Within ML-r2SCAN+rVV10 with HSE06 band edges, P63/mmc Ru(0001) on R-3c InF3(0001) (remark: this method failed a lab check) is found to have a p-type barrier height of 5.13 eV.